Machine-learning estimates, not calculations

When the 1NN complex of Mg on the Ga sublattice with an extra Co atom between lattice sites in beta-Ga2O3 (space group C2/m) is calculated with ML-estimated HSE06 (remark: shallow levels aren't counted), the +2/+1 thermodynamic level (from VBM) is 0.32 eV.
We ran ML-predicted HSE06 on one As atom in place of a host Si atom as a nearest neighbour of a single Na atom replacing Ge in SiGe, ordered as zinc blende (the real alloy is random) (remark: shallow levels aren't counted) and found that its transition level above valence band (-1/-2) is 1.1 eV.